Machine-learning estimates, not calculations

| Compound | Space group | Case | Theory | Remark | Result |
|---|---|---|---|---|---|
| α-quartz SiO2 | P3221 | Ca on Si's site next to interstitial O | surrogate hybrid DFT (HSE06) | shallow levels aren't counted | charge-state transition level (-/2-) referenced to the VBM 4.29 eV |
| polar orthorhombic HfO2 | No. 29 | O-site Te neighboring a Hf vacancy (TeO–VHf) | ML-hybrid DFT (HSE06) | shallow levels aren't counted | charge-state transition level (4+/2+) referenced to the VBM 1.56 eV |